(100) AgYSe2 surface in #122
functional: ML-DFT (r2SCAN)
surface energy: 0.43 J/m2

(114) Cu4MnSi4 surface in #121
functional: ML-DFT (r2SCAN)
surface energy: 1.02 J/m2